Machine-learning estimates, not calculations

estimated HSE predicts that F diffusing interstitially in strontium titanium oxide SrTiO3 (I4/mcm, #140) (tetragonal, 1+ charge state) has a migration barrier of 2.29 eV.
estimated HSE predicts that Cu on Ge's site next to P on Ge's site in diamond-cubic Ge (Fd-3m) (remark: shallow levels aren't counted) has a (2-/0) defect level above the top of the valence band of 0.34 eV.
ML-predicted HSE gives a nearest-neighbor Ga_O–Ni_i pair in magnesium oxide MgO (Fm-3m, #225) a pair binding energy for Fermi energy at mid-gap (energy released on pairing) of 1.23 eV.
estimated HSE gives a nearest-neighbor In_Al–Re_Al pair in corundum (Al2O3) (remark: shallow levels aren't counted) a (+/2+) defect level above the top of the valence band of 2.92 eV.
ML-predicted HSE predicts that a nearest-neighbor Au_Ge–N_i pair in zincblende Si0.5Ge0.5 (ordered alloy phase) has a pair binding energy for neutral defects (energy released on pairing) of 1.07 eV.
surrogate HSE gives a nearest-neighbor As_O–Fe_i pair in m-HfO2 (remark: shallow levels aren't counted) a (7+/8+) defect level above the top of the valence band of 0.98 eV.
ML-r²SCAN gives O diffusing interstitially in C (Fd-3m, #227) (diamond-cubic, neutral charge state) a migration barrier of 3.35 eV.
surrogate HSE gives a nearest-neighbor Ba_Si–C_Si pair in alpha-quartz SiO2 a pair binding energy for (Ba_Si-C_Si)′′ formed from Ba_Si′′ + C_Si^{×} (energy released on pairing) of 1.51 eV.
estimated HSE predicts that a nearest-neighbor P_Sc–Sc_i pair in cubic Sc2O3 (Ia-3, #206) (remark: shallow levels aren't counted) has a (3-/2-) defect level above the top of the valence band of 5.5 eV.
ML-predicted HSE gives a nearest-neighbor Be_Ga–Nb_Ga pair in beta-Ga2O3 a pair binding energy for neutral defects (energy released on pairing) of 3.01 eV.
estimated HSE predicts that a nearest-neighbor F_N–Be_i pair in alpha-GaN (remark: shallow levels aren't counted) has a (0/2+) defect level above the top of the valence band of 2.94 eV.
ML-predicted HSE gives a nearest-neighbor La_In–V_In pair in indium gallium zinc oxide InGaZnO4 (P2/m, #10) (ordered alloy phase) a pair binding energy for (La_In-V_In)′′ formed from La_In^{×} + V_In′′ (energy released on pairing) of 0.49 eV.